The following values are all machine-learning estimates of the named functional's results, rather than calculations or measurements. Some random noise has been added.

The predicted bulk-to-interface transfer energy (dopant energy at the best interface site minus that in the semiconductor) for an extra Cu atom between lattice sites at an interface site in the Co/Si(001) stack (remark: an idealized interface), using ML-predicted r2SCAN, is -1.4 eV.
ML-predicted r2SCAN interfacial dopant segregation energy for an interstitial Pd atom at the Si(001) face beneath a layer of ScNi (relaxed from COD 1523178) (remark: an idealized interface): -1.59 eV.
In the ML-predicted HSE06 description of Be occupying one B site directly beside one Ni atom in place of a host B atom in cubic BN, the binding energy (neutral pair relative to its separate neutral parts, positive if bound) is 1.0 eV.
Q: What is the ML-predicted HSE06 complex binding energy (sum of the two neutral formation energies minus that of the neutral pair) for the Co interstitial adjacent to an interstitial Cl atom in ZnS (F-43m)? A: about 3.1 eV.
Next is the defect in germanium made by adding one Fe atom in an interstitial position to the dopant-decorated vacancy PV, where ML-predicted HSE06 puts the sequential binding energy (energy with which the preformed neutral cluster holds one further neutral interstitial) at about 3.8 eV.
The entry for the vacancy-dopant cluster PBi3V in Si records the ML-predicted HSE06 total complex binding energy (summed formation energies of the neutral constituents minus that of the neutral cluster) as 7.4 eV.
